Task: estimate the ML-r2SCAN+rVV10 result for ordered TlSn0.5Ge0.5I1.5Br1.5 in P21/m, #11.
Answer: estimated Eg 2.13 eV

Q: What does ML-r2SCAN meta-GGA give for amorphous Fe61Nb21B18 (remark: a learned potential made the glass; the modulus is about 15% above a fully relaxed glass's)?
A: The modulus of elasticity is 162 GPa.

Q: What does ML-r2SCAN+rVV10 with HSE06 band edges give for the Sb2S3(101)/CeO2(110) interface?
A: The valence-band edge of the film above that of the substrate is 1.41 eV.

Task: estimate the ML-HSE06 hybrid DFT result for KAuUSe3 in Cmcm, #63.
Answer: estimated Eg 1.84 eV

Task: estimate the ML model of an optimally tuned hybrid with spin-orbit coupling result for Tl2TeO6 in P321, #150.
Answer: estimated Eg 1.52 eV

Task: estimate the ML-r2SCAN+rVV10 result for the CrPS4 bilayer (remark: this method failed a lab check).
Answer: work of separation 0.254 J/m2

Q: What does ML-r2SCAN meta-GGA give for CaAg on a SiGe(001) substrate?
A: The interface energy E_int is -0.31 J/m2.

Task: estimate the ML-r2SCAN+rVV10 with HSE06 band edges result for the MnSe(100)/AgGaTe2(101) interface.
Answer: valence-band edge of the film above that of the substrate 0.07 eV